A fitted model's guesses for real and hypothetical materials (not first-principles results):

ML-r2SCAN run on Ti2RuAl6Si4 in R-3m finished: formation energy = -0.35 eV/atom
ML-r2SCAN+rVV10 with HSE06 band edges run on Cu(111)/β-YF3-type YF3(111) finished: electron barrier = 4.29 eV
ML-r2SCAN with HSE06's shift run on amorphous Si58Mg42 oxynitride with 46% N (remark: a learned potential made the glass; this method failed a lab check) finished: predicted Tauc gap = 4.88 eV
ML-r2SCAN+rVV10 with HSE06 band edges run on Ti(0001)/B-type pentoxide-type Ta2O5(100) finished: electron barrier = 0.77 eV